Estimates, from a fitted model

For each compound: ML-estimated shear modulus G [GPa]; ML-estimated compression modulus [gigapascals]; ML-estimated Young's modulus [GPa]; ML-estimated enthalpy of formation [eV/atom]
Pr2TlCuS4: 28.2, 54, 72, -1.63
Ru2Sb: 70, 195, 190, -0.07
NaY3Hf2O9: 76, 143, 190, -3.69
BaLiBr3: 14.2, 27.2, 35, -2.30
Ge4Li3: 31.8, 49.9, 74, -0.24
Fe0.9Ru0.1: 82, 164, 210, 0.01
zirconium tetrabromide: 6.2, 10.6, 16, -1.58
Al6As: 36.2, 75, 100, -0.10
monoclinic C6S5N2Cl2 (space group P21/c): 6.4, 11.7, 16, 0.21
LiCdNi2Sb2: 36.1, 90, 100, -0.36
Y3Hg4Mo2: 40.8, 90, 110, -0.28
Fe3Se: 36.2, 100, 100, -0.09
Fe3Mo2: 98, 236, 270, 0.01
Au4C60: 82, 115, 200, 0.24